Estimates only: a machine-learned model predicted what each named method would give, and no value below is a calculation or measurement. Some random noise has been added.

If you need the Eb (isolated defects minus complex) for neutral defects for the (N_Ge–B_Si) defect complex in zincblende Si₀.₅Ge₀.₅ (long-range-ordered alloy), surrogate HSE06 hybrid DFT gives 1.05 eV.
The entry for the oxygen interstitial added to the vacancy-dopant cluster Sb4V in diamond-cubic germanium (remark: all defects neutral) records the surrogate HSE06 hybrid DFT stepwise interstitial binding energy as 0.78 eV.
The surrogate HSE06 hybrid DFT number for the association energy (positive = bound) for neutral defects of a gold interstitial defect paired with hafnium incorporated on the silicon sublattice ($\mathrm{Au_{i}}$–$\mathrm{Hf_{Si}}$) in zinc blende SiGe (atomically ordered alloy) is 2.46 eV.
The surrogate HSE06 hybrid DFT result for the interstitial-to-cluster binding energy of a single titanium interstitial attached to the dopant-decorated vacancy Ge3V in diamond cubic Si (Fd-3m) (remark: all defects neutral) is 2.9 eV.
For an O–O defect pair (OSi–OSi) in zinc blende SiGe (alloy with ordered site occupancy), we find the surrogate HSE06 hybrid DFT association energy for neutral defects (energy released on pairing) to be about 1.15 eV.
The surrogate HSE06 hybrid DFT result for the pair binding energy (positive means attraction) for neutral defects of a complex of W at the Si position and Al at the Ge position in zincblende Si0.5Ge0.5 (an ordered alloy) is -0.4 eV.
The surrogate HSE06 hybrid DFT prediction for the interstitial detachment energy (cost of moving the added interstitial far from the cluster, all species neutral) of one scandium atom in an interstitial position bound to the vacancy-centred SbV cluster in diamond cubic Si (Fd3̄m, #227) is about 3.1 eV.
According to surrogate HSE06 hybrid DFT, the binding energy (positive if they attract) (between neutral defects) for a substitutional B impurity at the Ge site next to a Nb interstitial (B_{Ge}–Nb_{i}) in zinc blende Si0.5Ge0.5 (an ordered alloy) equals about 1.23 eV.
